# Predictions of a model fitted to DFT (not first-principles results)

We ran ML-r²SCAN+U on MgCoMoO6 (C222_1) and found that its formation energy with spin-orbit coupling is -1.89 eV/atom.

When K5Gd2Al3O10 (P21) is calculated with ML-HSE06, the estimated least direct gap is 5.33 eV.

When LiYb2Br5 (P4_2) is calculated with ML-r2SCAN, the estimated band gap with spin-orbit coupling is 0.79 eV.

We ran ML-r2SCAN on Na3C7H2 (P321) and found that its mean interband ε2 from 800 to 2500 nm is 3.6.

When the C12H8Mg2N4 (010) surface (C2/c) is calculated with ML-r²SCAN+rVV10, the filled surface states above valence top is 0.236 eV.

When MgZn3Te4 (Amm2) is calculated with ML-HSE06, the electronic polarisability is 36.6 Å³ per formula unit.

We ran ML-r²SCAN+rVV10 on Ce2H2IF3 (P3m1) and found that its electron mass (in the ab plane) is 32 m_e.

When Mn3O2(BO3) (Pbam) is calculated with ML-r²SCAN+U, the zero point energy is 79 meV/atom.